# Machine-learning estimates for materials that may not exist (not calculations)

ML-r²SCAN run on Zr13Co2 [C2/m] finished: saturation magnetization = 0.017 T